Please note that all values here are machine-learned estimates of the indicated method's results, not actual calculations or measurements. Some random noise has been added.

With exchange and correlation described by ML-predicted r2SCAN, the dopant segregation energy (positive if the dopant prefers the semiconductor interior to every interface site) for an extra Ta atom between lattice sites located at the Si(110)/NbB2 boundary (remark: an idealized interface) is about -2.25 eV.
The ML-predicted r2SCAN number for the dopant segregation energy of Al on Si(110) with interstitial Cu at the interface (remark: an idealized interface) is -1.9 eV.
At the ML-predicted r2SCAN level, the relaxed work of separation (cost per unit area of detaching the film, with the impurity on the more favourable face) for an overlayer of Zn(0001) on scheelite-type SrMoO4(001) with 2/3 ML of C at the buried interface (remark: not checked against measurements) is 0.11 J/m².
According to ML-predicted HSE06, the neutral complex binding energy for the Pt_i defect with interstitial Au as its nearest neighbour in 4H-SiC equals 3.5 eV.
